Machine-learning estimates for real and hypothetical materials (not calculations)

| crystal | symmetry | case | method | result |
|---|---|---|---|---|
| Cu₅LiI₆ | C2 | - | ML-r2SCAN+rVV10 and r2SCAN | size of hydrostatic d 0.38 pC/N |
| Ga₃NiCo | P3m1 | - | ML-r²SCAN | net magnetic moment 0.001 μB per atom |
| PdNiMgF₆ | P4₂nm | - | ML-r2SCAN+U | elastic constant (C13) 93 GPa |
| Bi₂Al₂Ba₅Rb₂N₄ | Cc | (100) facet, from the bulk band edges | ML-r²SCAN | electron affinity 0.99 eV |